The following values are all machine-learning estimates of the named functional's results, rather than calculations or measurements. Some random noise has been added.

We report the ML-DFT (r2SCAN) bulk-to-interface segregation energy for the Cr_i defect at the interface between CaGe (CrB type) and Si (110) (remark: an idealized interface) as about -0.86 eV.
The ML-DFT (r2SCAN) relaxed separation work for Ni (111) in contact with ZnTiO₃ (0001) across an interface containing O at an areal density of 10.5 nm^-2 (remark: not checked against measurements) is about 0.3 J/m^2.
ML-hybrid DFT (HSE06) binding energy (positive if they attract) (between neutral defects) for Bi on P's site next to Ta on In's site in zinc-blende InP (F-43m): 0.2 eV.
In this work, the interfacial work of separation for the Co (0001)/PtCoO₂ (011̄2) stack with an amount of Cr equivalent to 1/3 ML between the layers (remark: this method has passed no lab check, and failed one on pairs that react) at the ML-r2SCAN+rVV10 level is 2.6 J/m^2.
The ML-DFT (r2SCAN) functional places the relaxed work of separation for the CuAu (101)-on-MoB (112) interface carrying an amount of Mg equivalent to 0.58 ML (remark: not checked against measurements) at about 2.1 J/m^2.
The relaxed work of separation (cost per unit area of detaching the film, with the impurity on the more favourable face) obtained with ML-r2SCAN+rVV10 for the Ni (001)/baddeleyite-structured HfO₂ (001) interface after the addition of 5.7 atoms of Ti per square nanometre (remark: this method failed a lab check: a work of adhesion's change between two substrates) is 2.1 J/m^2.
In this work, the complex binding energy (neutral defects, energy released on pairing) for a native Al interstitial complexed with an interstitial Ta atom in rhombohedral LaAlO3 (R-3c, no. 167) at the ML-hybrid DFT (HSE06) level is 0.9 eV.
For the Eb (neutral defects, positive if bound) of the Cr–As complex (Cr_Si–As_Si) in zinc-blende SiGe (modeled as an ordered alloy), ML-hybrid DFT (HSE06) yields 1.7 eV.
The ML-hybrid DFT (HSE06) functional places the trapping energy (energy released when the neutral cluster binds one more neutral interstitial) for interstitial Zr attached to a complex of one vacancy and four B on adjoining lattice sites in diamond-cubic Ge (Fd-3m, cubic) at about 5.03 eV.
For the trapping energy (energy released when the neutral cluster binds one more neutral interstitial) for one vanadium atom in an interstitial position bound to a complex of one vacancy and three Be on adjoining lattice sites in diamond-cubic Ge, the ML-hybrid DFT (HSE06) value is 1.96 eV.
In the case of Ga<sub>C</sub>–Zr<sub>i</sub> in C (carbon) (Fd-3m), the E<sub>b</sub> (positive = bound) for neutral defects from ML-hybrid DFT (HSE06) is about 4.60 eV.
Estimated binding energy of the added interstitial for a vacant site bordered by one S in substitutional positions in silicon with one Ta atom in an interstitial position attached (remark: all defects neutral) (ML-hybrid DFT (HSE06)): about 3.1 eV.
The ML-DFT (r2SCAN) data give the bulk-to-interface segregation energy for As substituting for Ge in the interfacial region of Nb₃Ge/Ge (110) (remark: an idealized interface) as about -1.8 eV.
For a bismuth-for-oxygen substitution paired with a rhenium-for-zinc substitution in monoclinic IGZO (P2/m, chemically ordered alloy), the association energy (positive if bound) for neutral defects expected from ML-hybrid DFT (HSE06) is 1.8 eV.
Entry for the Sb$_{\mathrm{S}}$-Zr$_{\mathrm{Zn}}$ associate in cubic zinc sulphide: ML-hybrid DFT (HSE06) E$_{bind}$ (energy cost of separating the pair) for neutral pair from neutral constituents = 3.2 eV.
Using ML-DFT (r2SCAN), we find that the interfacial segregation energy (energy at the preferred interface site, taking the semiconductor interior as zero) for one Se atom in place of a host Si atom sitting between the Mo₃Ge film and the Si (001) surface (remark: an idealized interface) is -2.5 eV.
For the complex formed by an O monovacancy and an Ag interstitial (V_O–Ag_i) in rutile TiO2 (No. 136), the E_bind for neutral pair from neutral constituents (positive if bound) at the ML-hybrid DFT (HSE06) level of theory is 1.7 eV.
